Machine-learning estimates, not calculations

Calculations on Ge on Si's site next to interstitial K in diamond cubic Si [Fd-3m] with ML-estimated HSE06 yield a binding energy Eb for n-type limit, EF = Ec (positive if bound) of 0.05 eV.
Calculations on a pair made of Sr substituting for Al and the H interstitial in AlN with estimated HSE06 yield a binding energy Eb for Sr_Al^{1-} + H_i^{1-} -> (Sr_Al–H_i)^{2-} (positive if bound) of -0.23 eV.